Estimated by a model fitted to DFT

Formula; Method; Remark; Ideal work of separation [J/m2]
I41/amd Sn(100) on P21/c TaON(11-1); surrogate r²SCAN+rVV10; this method failed a lab check: work of separation; 0.66
P63/mmc LaSeF(10-10) with a R3m KNO3(11-20) overlayer; surrogate r²SCAN+rVV10; -; 0.45
La(111) on top of NbB(010) (CrB type); surrogate r²SCAN+rVV10; this method has passed no lab check, and failed one on pairs that react; 3.09
Pm-3n V3Si(100) on R-3m CuGaO2(01-12); surrogate r²SCAN+rVV10; this method failed a lab check: work of separation; 2
Pnma CaTiO3(010) with a Pm-3m CoAl(110) overlayer; surrogate r²SCAN+rVV10; this method failed a lab check: work of separation; 1.55
Pm-3m LaZn(111) with a Pnma Co2Si(001) overlayer; surrogate r²SCAN+rVV10; -; 3.05
Al(001) on CdF2(111) (fluorite structure); surrogate r²SCAN+rVV10; this method failed a lab check: a work of adhesion's change between two substrates; 1.03
P63/mmc TaS2(0001) with a P6/mmm ThNi2(10-11) overlayer; surrogate r²SCAN+rVV10; -; 2.15
Cmcm Pd3S(001) on C2/m NbAs2(20-1); surrogate r²SCAN+rVV10; -; 2.42
Pmn21 Cu3AsS4(010) with a Pnma Pt3Ge2(001) overlayer; surrogate r²SCAN+rVV10; this method failed a lab check: work of separation; 0.9
Pnma SrCaGe(100) with a P63/mmc Zn(0001) overlayer; surrogate r²SCAN+rVV10; this method failed a lab check: work of separation; 1.13
I-4 Cu2ZnGeTe4(100) on I-42d MgSiAs2(101); surrogate r²SCAN+rVV10; -; 1.01
Pnma Cr3C2(100) on F-43m ZnSe(100); surrogate r²SCAN+rVV10; this method failed a lab check: work of separation; 2.25
F-43m AgI(110) with a P-3m1 PtSe2(0001) overlayer; surrogate r²SCAN+rVV10; this method failed a lab check: work of separation; 0.22
Pm-3m YbIn(111) with an I4/mcm V5Si3(101) overlayer; surrogate r²SCAN+rVV10; -; 2.84
K(110) on top of MgTiO3(0001) (ilmenite type); surrogate r²SCAN+rVV10; this method failed a lab check: a work of adhesion's change between two substrates; 1.04
Fm-3m LiI(100) with a Fm-3m Cu(111) overlayer; surrogate r²SCAN+rVV10; this method failed a lab check: work of separation; 0.46
NiAl(110) on top of Al2SiO5(101) (andalusite type); surrogate r²SCAN+rVV10; this method failed a lab check: a work of adhesion's change between two substrates; 0.86
C2/c ZnSiO3(110) with a Pmc21 AlGaN2(010) [wurtzite (10-10)] overlayer; surrogate r²SCAN+rVV10; -; 0.96
Pm-3m HoRh(110) with an I4/mmm Mn2Au(103) overlayer; surrogate r²SCAN+rVV10; -; 2.71
P63/mcm Nb5N6(0001) on Fm-3m LaN(100); surrogate r²SCAN+rVV10; this method failed a lab check: work of separation; 1.94
Pm-3m HoHg(110) on P63/mmc Zr2InN(0001); surrogate r²SCAN+rVV10; -; 2.8
Pnnm RuP2(010) with a Pnma Li3PO4(100) overlayer; surrogate r²SCAN+rVV10; -; 0.77
Be(0001) on top of LaOCl(001) (matlockite type); surrogate r²SCAN+rVV10; this method failed a lab check: a work of adhesion's change between two substrates; 0.29
Fd-3m Ge(111) with a C2/m Ni3Sn4(100) overlayer; surrogate r²SCAN+rVV10; this method failed a lab check: work of separation; 2.22
I-4 ZnIn2Te4(100) with a F-43m ScNiSb(110) overlayer; surrogate r²SCAN+rVV10; -; 1.22
Fm-3m Ir(100) with a P63/mmc AlTi4N3(0001) overlayer; surrogate r²SCAN+rVV10; -; 6.75
Im-3m Nb(100) on Pm-3m ScPd3(110); surrogate r²SCAN+rVV10; -; 4.11
Pm-3m RuAl(110) with a P63/mmc Hf(0001) overlayer; surrogate r²SCAN+rVV10; -; 4.81
Pnma SnS(100) with a Cmcm CaTi2O4(001) overlayer; surrogate r²SCAN+rVV10; this method failed a lab check: work of separation; 1.03
Cmcm InVO4(010) with a Fm-3m Au(110) overlayer; surrogate r²SCAN+rVV10; this method failed a lab check: work of separation; 0.78
Fdd2 Y3Ge5(001) with a P63/mmc Tl(0001) overlayer; surrogate r²SCAN+rVV10; -; 0.99